Within ML-DFT-r2SCAN, a (100) slab of AuNbTa [P4/nmm] is found to have a surface energy per unit area of 2.4 J/m^2.

the Al3Sc(111)/zircon-structured HfSiO4(101) interface was studied in ML-r2SCAN+rVV10 (remark: this method failed a lab check), where its work of separation equals 1.3 J/m^2.

the Al3Sc(111)/bixbyite-structured Sc2O3(110) interface was studied in ML-r2SCAN+rVV10 with HSE06 band edges, where its Φ_Bn equals 1.6 eV.

A (102) slab of PdRbH3 [P4/mbm] was studied in ML-r2SCAN+rVV10, where its surface energy per unit area equals 0.4 J/m^2.